Machine-learning estimates, not calculations

ML-predicted HSE06 hybrid DFT gives the Cd(Hf)–In(Hf) center in monoclinic HfO₂ [P2₁/c] a binding energy (isolated defects minus complex) for Fermi level at the host's own trapped hole's level of 0.42 eV.
ML-estimated HSE06 hybrid DFT predicts that the C(La)–Cd(Al) center in rhombohedral AlLaO₃ [R-3c] has a binding energy (isolated defects minus complex) for (C(La)–Cd(Al))[0] from C(La)[+] + Cd(Al)[-] of 0.85 eV.
ML-predicted HSE06 hybrid DFT gives C on In's site next to I on P's site in zinc-blende InP [F-43m] a binding energy (isolated defects minus complex) for (C(In)–I(P))[-] from C(In)[-] + I(P)[0] of 1.49 eV.
ML-estimated HSE06 hybrid DFT gives B on La's site next to Re on La's site in hexagonal La2O3 [P-3m1] a binding energy (isolated defects minus complex) for (B(La)–Re(La))[+] from B(La)[0] + Re(La)[+] of 0.7 eV.
estimated HSE06 hybrid DFT gives Ge on Si's site next to interstitial Cr in 3C-SiC [F-43m] a binding energy (isolated defects minus complex) for Fermi level at the valence band maximum of -0.11 eV.
ML-predicted HSE06 hybrid DFT predicts that the Ni(Al)–Coᵢ center in theta-Al₂O₃ has a binding energy (isolated defects minus complex) for Fermi level in the middle of the gap of 1.07 eV.
surrogate HSE06 hybrid DFT gives Cu on In's site next to Sr on In's site in bixbyite In2O3 [Ia-3] a binding energy (isolated defects minus complex) for neutral defects of 0.96 eV.
ML-HSE06 hybrid DFT gives the Fe(Al)–Te(N) center in wurtzite AlN a binding energy (isolated defects minus complex) for (Fe(Al)–Te(N))[-] from Fe(Al)[-] + Te(N)[0] of 1.27 eV.
ML-estimated HSE06 hybrid DFT gives the Ag(Ga)–Mo(Ga) center in beta-Ga₂O₃ [C2/m] a binding energy (isolated defects minus complex) for (Ag(Ga)–Mo(Ga))[-] from Ag(Ga)[2-] + Mo(Ga)[+] of 0.97 eV.
ML-predicted HSE06 hybrid DFT gives the v(N)–Kᵢ center in cubic BN a binding energy (isolated defects minus complex) for (v(N)–Kᵢ)[+] from v(N)[0] + Kᵢ[+] of 1.78 eV.
estimated HSE06 hybrid DFT gives the Lu(Mg)–Te(O) center in B1 MgO a binding energy (isolated defects minus complex) for (Lu(Mg)–Te(O))[3+] from Lu(Mg)[+] + Te(O)[2+] of -0.66 eV.
surrogate HSE06 hybrid DFT predicts that the Nb(Cu)–Sr(Cu) center in cuprite (Cu₂O) has a binding energy (isolated defects minus complex) for Fermi level at the conduction band minimum of 0.43 eV.
surrogate HSE06 hybrid DFT gives the Sr(Hf)–W(Hf) center in tetragonal HfO₄Si [I4₁/amd] a binding energy (isolated defects minus complex) for neutral defects of 5.86 eV.
ML-predicted HSE06 hybrid DFT predicts that the In(Si)–Sb(Si) center in zinc blende GeSi (an ordered alloy) has a binding energy (isolated defects minus complex) for neutral defects of 1.29 eV.
surrogate HSE06 hybrid DFT predicts that the As(O)–Sc(Zr) center in m-O₂Zr has a binding energy (isolated defects minus complex) for (As(O)–Sc(Zr))[+] from As(O)[2+] + Sc(Zr)[-] of 0.89 eV.
ML-estimated HSE06 hybrid DFT gives the Ti(Sn)–Crᵢ center in cassiterite (O₂Sn) a binding energy (isolated defects minus complex) for (Ti(Sn)–Crᵢ)[2+] from Ti(Sn)[0] + Crᵢ[2+] of 0.56 eV.